Ti3Ni3Pd6O5F19 [Imma] | ML-r²SCAN+U and HSE06 | total (electronic + ionic) dielectric constant: 7.6
InP/AlSb₀.₄₃₇₅As₀.₅₆₂₅ heterojunction (substrate: GaAs(001)) | ML-HSE06+SOC (remark: this method failed a lab check) | conduction-band offset (AlAs₀.₅₆₂₅Sb₀.₄₃₇₅ minus InP): 0.26 eV
Au3Ni on amorphous Al2O3 with 2 O/nm² between them | ML-DFT (r2SCAN) (remark: a learned potential made the glass; this method failed a lab check) | effective work function (EWF): 5.61 eV
cubic Co1 Cr1 Pd1 Sb1 [F4̄3m] | ML-DFT (r2SCAN) | B_0: 147 GPa
orthorhombic Ag2 Ru1 Zr1 (021) [Pmmn] | ML-DFT (r2SCAN) | work function φ: 4.22 eV
monoclinic gallium sesquiselenide (Ga₂Se₃) [C2/c], (001)-oriented surface | ML-r²SCAN+rVV10 | VBM depth below vacuum: 5.79 eV
K2PbTe2 [R3m] | ML-r²SCAN+rVV10 | G-modulus: 10.2 GPa
epsilon-triiron carbide (112̄1) | ML-DFT (r2SCAN) | work function φ: 4.64 eV